ML-r2SCAN gives Sm9In2Sn2 [I4/m] a plasma energy in r2SCAN of 1.91 eV. ML-r2SCAN gives Fe and As on each other's sites in Fe2As [Pnma] (charge: 0) an energy to exchange two nearby atoms of 2.40 eV. ML-HSE06 gives Lu3Sc5O12 [P1] an electronic permittivity of 3.83. ML-HSE06 gives a C_{N} center in AlGa2N3 [P1] (remark: further charges may be stable) a transition level above valence band (0/-1) of 1.17 eV. ML-r2SCAN+D3 predicts that amorphous Ge–As–Te–Se (7 at.% Ge, 38 at.% As, 19 at.% Te and 36 at.% Se) (remark: a learned potential made the glass) has a formation energy of 0.01 eV/atom. ML-r2SCAN gives amorphous SiO2/HfO2 with a mixed-oxide dipole layer (50% Sc, 50% Yb) (remark: a learned potential made the glass; this method failed a lab check; the HfO2 is largely crystalline) a threshold shift of -0.179 V. an ML model of a dielectric-dependent hybrid + SOC gives LaScO3/Sr0.5Ca0.5ZrO3 on Ba0.5Sr0.5TiO3(001) (remark: this method failed a lab check) a hole barrier from the first layer into the second of 0.58 eV. ML-r2SCAN with HSE06 band edges predicts that a v_{O} center in ScTaO4 [I41md] (remark: further charges may be stable) has a transition level above valence band (+1/0) of 4.03 eV. ML-r2SCAN predicts that ZnSnGeO5 [C2/c] has a hole mass of 3.22 m_e. ML-r2SCAN predicts that Rb4Cd3Zn3Ge2Se12 [C2/c] (temperature: 300) has a mean lattice thermal conductivity with one isotope of each element at 300 K by the Boltzmann equation in r2SCAN of 0.39 W/(m K). ML-r2SCAN gives Ga6SnO10F2 [Cm] a hole mass of 5.1 m_e. ML-r2SCAN predicts that a (110) slab of Zr3O3N2 [Cmcm] has an ionization potential of 5.54 eV.